## orthorhombic Mn₃Ga₃Te₂S₆O₃₃ (space group Pmc2₁), chromium at the manganese position (Cr_{Mn})
ML-r²SCAN with HSE06 band edges results
remark: further charges may be stable
(+/0) level relative to the valence band maximum: 1.22 eV

## cubic ZnTeSe₂ (space group I4̄3m), (100)-oriented surface
an ML model of the study of adsorption in HSE06+D4 (starting from r²SCAN+rVV10's structures) results
HSE06-D4 adsorption energy of CO: -0.28 eV

## orthorhombic Ga₅Y₄S (space group Immm)
ML-r²SCAN+rVV10 results
G: 53 GPa

## monoclinic Ba₂BiCu₂S₅ (space group C2/m)
ML-DFT-r2SCAN results
formation energy: -1.19 eV/atom

## Ta(110) on PbWO4(001) (scheelite structure)
ML-r²SCAN+rVV10 results
remark: this method failed a lab check
work of separation: 2.03 J/m2

## cubic ordered AlSb₀.₇₅As₀.₂₅ (space group P4̄3m), germanium at the arsenic position (Ge_{As}), at the chemical potential limit most favorable to the defect
ML-r²SCAN+rVV10 with HSE06 band edges results
remark: further charges may be stable
midgap formation energy: 0.18 eV

## hexagonal Sr₄Zn₃Si₅ (space group P6₃/mmc), (112̄2)-oriented surface
ML-DFT-r2SCAN results
E_surf: 0.89 J/m2

## orthorhombic RuPtBi₆ (space group Pmn2₁)
ML-DFT-r2SCAN results
ωp: 2.25 eV